* V$_{2}$AuGe (P4/mmm): ML-r²SCAN absorptive part of the interband relative permittivity at 3 eV 17.7
* Sr$_{2}$Co$_{3}$Ag (P-4c2): ML-r²SCAN absorptive part of the interband relative permittivity at 3 eV 9.3
* Al$_{2}$Ga$_{9}$Cu$_{3}$Ag$_{10}$ (F-43m): ML-r²SCAN absorptive part of the interband relative permittivity at 3 eV 9.6
* AlHf$_{2}$Sn$_{6}$ (P6/mmm): ML-r²SCAN absorptive part of the interband relative permittivity at 3 eV 19.4
* BaPd$_{2}$AuP (P4/nmm): ML-r²SCAN absorptive part of the interband relative permittivity at 3 eV 10.1
* Mg$_{3}$Ge$_{2}$ (R-3): ML-r²SCAN absorptive part of the interband relative permittivity at 3 eV 24.9
* LaFe$_{5}$Co$_{3}$Si$_{3}$Sn$_{7}$ (R-3c): ML-r²SCAN absorptive part of the interband relative permittivity at 3 eV 18.9
* MoNiP$_{2}$ (P6$_{3}$/mmc): ML-r²SCAN absorptive part of the interband relative permittivity at 3 eV 16.8